Surrogate-model predictions

Task: estimate the surrogate r2SCAN+rVV10 result for R-3c Al2O3(0001) on I4122 CdAs2(100).
Answer: interfacial work of separation 1.03 J/m2

Task: estimate the surrogate r2SCAN+rVV10 result for hafnium oxide (111) (Fm-3m)/potassium bismuthide (0001) (P63/mmc).
Answer: interfacial work of separation 0.57 J/m2

Q: What does surrogate r2SCAN+rVV10 give for titanium trialuminide (001) (I4/mmm)/PtCoO2(0001) (R-3m)?
A: The interfacial work of separation is 6.58 J/m2.

Q: What does surrogate r2SCAN+rVV10 give for cobalt monogermanide (100) (C2/m)/ytterbium(111) (Fm-3m)?
A: The interfacial work of separation is 2.58 J/m2.